Machine-learning estimates, not calculations

| Formula | Method | Remark | Work of separation [J m-2] |
|---|---|---|---|
| tetragonal TiAl3 (001)/cubic Bi2Ir2O7 (100) interface | ML-r2SCAN+rVV10 | - | 3.12 |
| cubic YIr2 (111)/orthorhombic Ca2Ge (001) interface | ML-r2SCAN+rVV10 | this method failed a lab check: work of separation | 2.29 |
| tetragonal Ti5Se4 (100)/cubic HoS (100) interface | ML-r2SCAN+rVV10 | - | 0.7 |
| orthorhombic CrB4 (100)/hexagonal CoSn (10-10) interface | ML-r2SCAN+rVV10 | - | 4.11 |
| monoclinic Co2Al9 (101)/cubic Pb (111) interface | ML-r2SCAN+rVV10 | - | 1.74 |
| tetragonal TiH2 (101)/cubic LaMg3 (110) interface | ML-r2SCAN+rVV10 | - | 1.72 |
| cubic V (110)/hexagonal YSi2 (10-10) interface | ML-r2SCAN+rVV10 | - | 3.9 |
| P4/mbm V3B2(201) on R-3m KLuS2(10-14) | ML-r2SCAN+rVV10 | this method failed a lab check: work of separation | 1.31 |
| Tl (0001) deposited on CaO (110) | ML-r2SCAN+rVV10 | this method failed a lab check: a work of adhesion's change between two substrates | 0.9 |
| cubic RuAl (100)/tetragonal K2UO4 (001) interface | ML-r2SCAN+rVV10 | this method failed a lab check: work of separation | 0.91 |
| cubic Ir (111)/rhombohedral NaN3 (01-12) interface | ML-r2SCAN+rVV10 | this method failed a lab check: work of separation | 0.71 |
| tetragonal NbP (001)/cubic CsAu (110) interface | ML-r2SCAN+rVV10 | this method failed a lab check: work of separation | 1.41 |
| trigonal Ta2C (01-11)/tetragonal RuO2 (100) interface | ML-r2SCAN+rVV10 | - | 4.22 |
| trigonal Ta2N (10-10)/cubic Ac (100) interface | ML-r2SCAN+rVV10 | - | 2.92 |
| monoclinic Nb6C5 (11-1)/monoclinic CuAl (001) interface | ML-r2SCAN+rVV10 | - | 3.32 |
| monoclinic LuNbO4 (010)/orthorhombic Ca3VN3 (100) interface | ML-r2SCAN+rVV10 | - | 1 |